Estimates, from a fitted model

For each compound: ML-estimated highest phonon frequency [cm⁻¹]; ML-estimated Debye temperature Θ_D [kelvins]
MnHg2Ru2F14: 650 207
Eu4In2I2O7: 510 265
Mn0.65Fe0.35CO3 (R-3c): 1400 501
Y3AlO6 (R-3): 720 544
RbPOF4: 1100 232
Ta2Ca3ZnO9: 830 430
C2Cl3O2: 1800 190
Tm2Ru2O7: 720 457
Ce2Rh2O7: 630 414
Rb3PrGd2SeCl10: 290 186
Sr0.05Ba0.95GaBO4: 1300 364
ScNbNi2O6: 780 548
Ca4O9Ta2: 800 463
Yb2InSi2: 330 247
BSbTe: 650 255
Ho3TlFe3: 250 236
Na6Cr2Pb3Cl24: 370 160
AgBi(AsSe3)2: 250 174
NaAg3F4: 330 207
Rb3Bi2As3O12: 880 266
Mn4Nb0.8P1.2O9: 1000 457
Rb2KIn0.93Ce0.07F6: 500 257
MgScSi4N7 (P63mc): 1000 864
SrSn(GeO3)3: 920 416
Cs3PO8: 1100 183
Cs3SmB2O6: 1300 234
H0.5V0.95P0.05O2: 1700 543
Zn0.982Cr2.006Al0.0039Ga0.0001O4: 680 583
MgRh2Se4: 290 242
Mg2Hg9Se6F10: 410 174
KPr2Rh3C6: 1400 337
KNb0.5Ta0.5N2: 980 311